Mn2Cu2In3 (Pnma)
functional: ML-r²SCAN
estimated band gap: 0.00 eV

Sr4SnMoO9 (R-3m)
functional: ML-r2SCAN+U
remark: without LO-TO splitting
top zone-centre optical mode: 827 cm^-1

CsMgSb (P4/nmm)
functional: ML-r2SCAN+rVV10
remark: without LO-TO splitting
top zone-centre optical mode: 254 cm^-1

Pt3Sn(111)/single-layer SnSe contact
functional: ML-r2SCAN+rVV10
unrelaxed separation energy per unit area: 1.59 J m⁻²